Estimates for ideal, clean interfaces

Cr3C2 (001) [Pnma] on Gd3BiO3 (100) [C2/m]; surrogate r²SCAN+rVV10 (remark: this method failed a lab check: work of separation); interfacial work of separation 2.59 J m⁻²
Ca (001) on top of InTaO4 (010); surrogate r²SCAN+rVV10 (remark: this method failed a lab check: a work of adhesion's change between two substrates); interfacial work of separation 2.67 J m⁻²